Estimates, from a fitted model

Columns: ML-estimated polycrystalline Young's modulus [gigapascals]; ML-estimated highest optical phonon frequency [cm⁻¹]
Mn0.89Mg0.11, 159 332
Fe0.6Mn2.36Pt0.89Pd0.15, 166 272
NiVC, 271 737
Al3Ir2, 234 388
Rh6Ge5, 184 292
Ta0.2475Nd0.0825Fe0.335In0.335, 161 281
Ti7Nb3C6.9B0.1N3, 479 715
SrAl2Rh2O7, 133 823